Crystal	Space group	System	Functional	Remark	Ionization potential [eV]
ZrTiSnO6	P42nm	(100) facet, from the bulk band edges	ML-DFT-r2SCAN	-	7.96
phosphorus(III) oxide	Pccn	(100) facet, from the bulk band edges	ML-DFT-r2SCAN	-	6.24
magnesium metagermanate	C2/c	(010) facet, from the bulk band edges	ML-DFT-r2SCAN	-	7.15
Mg2HgCdSe4	I-4	(100) surface, from the bulk band edges	ML-r2SCAN+rVV10	-	6.58
BiGaTe2	R3m	(0001) facet, from the bulk band edges	ML-DFT-HSE06	-	4.67
rhenium(IV) bromide	P2/c	(011) facet, from the bulk band edges	ML-DFT-HSE06	-	6.86
TlNdP2S7	P21/c	(010) facet, from the bulk band edges	ML-r2SCAN+rVV10	4f levels left out	6.19
La2TcMo3O11	C2	(001) surface, from the bulk band edges	ML-DFT-HSE06	-	4.85